Approximate values: calculated results with some random noise added.

If you need the binding energy ((O_As–v_Ga)′′ formed from O_As• + v_Ga′′′, isolated defects minus complex) for O on As's site next to a vacancy of Ga in zinc-blende GaAs (F-43m) (remark: v_Ga can rearrange into a lower defect), approximate HSE06 gives about 2.2 eV.
Evaluating the (5+/3+) charge transition level above the VBM for the complex formed by S at the O position and a Ga interstitial in monoclinic Ga2O3 (remark: S_O–Ga_i(+5) may not be converged; S_O–Ga_i(+3) may not be converged) with approximate HSE06 gives 0.38 eV.
The table lists the approximate r2SCAN upper-bound migration energy Em parallel to the (0 1 0) plane for diffusion of interstitial Fe in polar orthorhombic HfO2 (Pca21, q = 0, unpaired electrons: 2) as 1.46 eV.
We consider the Si0.3125Ge0.59375Sn0.09375/Ge0.09375Si0.90625 interface on Ge(001), for which the approximate HSE06 + spin-orbit coupling valence band offset Ev(Si0.3125Ge0.59375Sn0.09375) − Ev(Si0.90625Ge0.09375) is 0.2 eV.
Estimated Schottky barrier height for electrons for WSi2 on Si(001), with segregated Ir (remark: this method failed its lab check) (approximate r²SCAN with HSE06 band edges): about 0.55 eV.
Question: For F on C's site next to a vacancy of Si in 4H-SiC (P63mc), what is the (0/-) charge transition level above the VBM in approximate HSE06? Answer: about 2.16 eV.
With exchange and correlation described by approximate r²SCAN+rVV10 with HSE06 band edges, the conduction band offset Ec(Cu2CdSiSe4) − Ec(Mg3Sb2) for wurtz-stannite Cu2CdSiSe4 (010) on α-Mg3Sb2 (10-11) is 0.13 eV.
The approximate HSE06 data give the binding energy (neutral defects, isolated defects minus complex) for the complex formed by Zr at the Al position and a missing Al atom in AlN (remark: v_Al can rearrange into a lower defect) as 4.02 eV.
The table lists the approximate r²SCAN+rVV10 with HSE06 band edges conduction band offset Ec(LaOCl) − Ec(MoS2) for 1L-LaOCl/1L-MoS2 as about 2.48 eV.
Note on the complex formed by Al at the Hf position and F at the O position in ordered Hf0.5Zr0.5O2 (Pc, an ordered alloy): lowest energy found at a separation of 4.45 Å relative to the nearest-neighbor pair (charge state 0) with approximate r2SCAN is 0.32 eV.
The approximate r²SCAN (VASP, relaxed) result for the ΔE_seg (bulk reference) of the B-doped a-Ti0.50(Si,Ge)0.50/Si0.5Ge0.5 interface (sample 4, dopant on Si site 4 of the film, next to 3 Ti, 2 Ge and 2 Si) is -0.3 eV.
The approximate HSE06 prediction for the interfacial segregation energy (Si bulk reference) of Li as an interstitial at the interface of Si0.5Ge0.5 on Si(110) (1.19×10¹⁴ per cm²) (remark: the alloy is an ordered stand-in) is about 0.0 eV.
Using approximate HSE06, we find that the (-/2-) charge transition level above the VBM for the complex formed by a Si substitutional and a vacancy in Ge is about 0.63 eV.
The (0/2-) charge transition level above the VBM that approximate r2SCAN assigns to the complex formed by Ga at the Si position and P at the Si position in α-quartz SiO2 (remark: the host may rearrange around Ga_Si–P_Si(-2)) is about 6.1 eV.
The predicted segregation energy from bulk GaAs for O replacing As at the interface between Al0.5Ga0.5As and the GaAs(001) substrate (1.56×10¹⁴ per cm²), using approximate r2SCAN, is -1.06 eV.
If approximate r²SCAN+rVV10 is used for Sb (0001) bonded to Ta-terminated TaN (10−12) (tungsten carbide structure), the resulting interface separation energy is about 2.31 J m⁻².
